Estimated by a model fitted to DFT

{"compound": "Ir3Si4(100)/BaPdS2(110) junction", "method": "ML-estimated r²SCAN+rVV10", "remark": "this method failed a lab check: work of separation", "ideal work of separation [J m-2]": 1.2}
{"compound": "cubic ZnS(110)/RbNdSe2(10-14) junction", "method": "ML-estimated r²SCAN+rVV10", "ideal work of separation [J m-2]": 0.4}
{"compound": "HoHg(100)/RuO2(110) junction", "method": "ML-estimated r²SCAN+rVV10", "ideal work of separation [J m-2]": 5.4}
{"compound": "Cu3Al(001)/NbGa3(001) junction", "method": "ML-estimated r²SCAN+rVV10", "ideal work of separation [J m-2]": 2.8}
{"compound": "Fm-3m VN(100) on R3m BaTiO3(11-20)", "method": "ML-estimated r²SCAN+rVV10", "remark": "this method failed a lab check: work of separation", "ideal work of separation [J m-2]": 1.1}
{"compound": "AgSbF6(110)/CaBr2(110) junction", "method": "ML-estimated r²SCAN+rVV10", "ideal work of separation [J m-2]": 0.5}
{"compound": "CuAu3(100)/PtSn(10-10) junction", "method": "ML-estimated r²SCAN+rVV10", "ideal work of separation [J m-2]": 2.1}
{"compound": "Ti2InN(10-10)/ScVO4(110) junction", "method": "ML-estimated r²SCAN+rVV10", "remark": "this method failed a lab check: work of separation", "ideal work of separation [J m-2]": 1.3}
{"compound": "Mo3Te4(01-12)/NiAl(110) junction", "method": "ML-estimated r²SCAN+rVV10", "ideal work of separation [J m-2]": 0.9}
{"compound": "Pm-3m ScPd3(100) on P63/mmc Ti2AlC(0001)", "method": "ML-estimated r²SCAN+rVV10", "ideal work of separation [J m-2]": 4.5}
{"compound": "PbF2(110)/CdGeAs2(110) junction", "method": "ML-estimated r²SCAN+rVV10", "ideal work of separation [J m-2]": 0.7}
{"compound": "Fm-3m Al(100) on R-3m RbLaO2(10-14)", "method": "ML-estimated r²SCAN+rVV10", "remark": "this method failed a lab check: work of separation", "ideal work of separation [J m-2]": 0.7}
{"compound": "cubic ZrO2(110)/AgGaTe2(110) junction", "method": "ML-estimated r²SCAN+rVV10", "ideal work of separation [J m-2]": 0.8}
{"compound": "NbGe2(10-10)/BaTe(100) junction", "method": "ML-estimated r²SCAN+rVV10", "remark": "this method failed a lab check: work of separation", "ideal work of separation [J m-2]": 1}
{"compound": "Al(001) on Ti-terminated PbTiO3(100)", "method": "ML-estimated r²SCAN+rVV10", "remark": "this method failed a lab check: a work of adhesion's change between two substrates", "ideal work of separation [J m-2]": 1.3}
{"compound": "IrGe4(10-11)/PtCoO2(0001) junction", "method": "ML-estimated r²SCAN+rVV10", "ideal work of separation [J m-2]": 4.4}
{"compound": "Ga(010) on TiB(101)", "method": "ML-estimated r²SCAN+rVV10", "remark": "this method has passed no lab check, and failed one on pairs that react", "ideal work of separation [J m-2]": 2.9}
{"compound": "NbP(103)/BaNiF6(10-10) junction", "method": "ML-estimated r²SCAN+rVV10", "remark": "this method failed a lab check: work of separation", "ideal work of separation [J m-2]": 1.5}
{"compound": "Ni3S2(10-11)/In4Se3(010) junction", "method": "ML-estimated r²SCAN+rVV10", "remark": "this method failed a lab check: work of separation", "ideal work of separation [J m-2]": 0.6}
{"compound": "Ti2N(210)/hexagonal MoTe2(0001) junction", "method": "ML-estimated r²SCAN+rVV10", "remark": "this method failed a lab check: work of separation", "ideal work of separation [J m-2]": 1.5}
{"compound": "MoSi2(110)/Bi2GeO5(100) junction", "method": "ML-estimated r²SCAN+rVV10", "remark": "this method failed a lab check: work of separation", "ideal work of separation [J m-2]": 1.6}
{"compound": "ThNi2(10-10)/LaSn3(110) junction", "method": "ML-estimated r²SCAN+rVV10", "ideal work of separation [J m-2]": 3.1}
{"compound": "P6/mmm ZrB2(10-11) on R-3c ZnCO3(10-14)", "method": "ML-estimated r²SCAN+rVV10", "remark": "this method failed a lab check: work of separation", "ideal work of separation [J m-2]": 1.1}
{"compound": "TaAs2(10-1)/cubic C(111) junction", "method": "ML-estimated r²SCAN+rVV10", "remark": "this method failed a lab check: work of separation", "ideal work of separation [J m-2]": 2.9}
{"compound": "Nb3Si(100)/Tl(10-10) junction", "method": "ML-estimated r²SCAN+rVV10", "ideal work of separation [J m-2]": 1.9}
{"compound": "HfS3(001)/TbNiSb(110) junction", "method": "ML-estimated r²SCAN+rVV10", "ideal work of separation [J m-2]": 1.3}
{"compound": "PbSe(110)/BaBiO3(10-1) junction", "method": "ML-estimated r²SCAN+rVV10", "ideal work of separation [J m-2]": 0.8}
{"compound": "Hf5Ge3(10-11)/HfSe2(0001) junction", "method": "ML-estimated r²SCAN+rVV10", "remark": "this method failed a lab check: work of separation", "ideal work of separation [J m-2]": 1.3}
{"compound": "P6422 TaSi2(0001) on Fm-3m YP(100)", "method": "ML-estimated r²SCAN+rVV10", "ideal work of separation [J m-2]": 2.3}
{"compound": "CoB(001)/Nb6C5(11-1) junction", "method": "ML-estimated r²SCAN+rVV10", "ideal work of separation [J m-2]": 5.1}
{"compound": "HoMg(100)/Ti(0001) junction", "method": "ML-estimated r²SCAN+rVV10", "ideal work of separation [J m-2]": 2.9}
{"compound": "Pm-3m SrHg(111) on F-43m GaP(110)", "method": "ML-estimated r²SCAN+rVV10", "remark": "this method failed a lab check: work of separation", "ideal work of separation [J m-2]": 1.2}